# ML estimates for possibly hypothetical materials (not calculations)

ZrNbZn4Pd4 [Pmma]; ML-r2SCAN; free-carrier plasma frequency 3.39 eV